ML estimates for materials that may not exist (not calculations)

tetragonal Zn₃LaSb₄ [P4/mmm, No. 123] / ML-r2SCAN / T_lum (film thickness 10 nm): 20.7 %
Ti2Zn5Al [Pbam] / ML-r2SCAN / T_lum (film thickness 10 nm): 30.7 %
monoclinic InAuMg₆ [Cm, No. 8] / ML-r2SCAN / T_lum (film thickness 10 nm): 17.9 %
monoclinic SnIn₂Ca [P2₁/m, No. 11] / ML-r2SCAN / T_lum (film thickness 10 nm): 17.2 %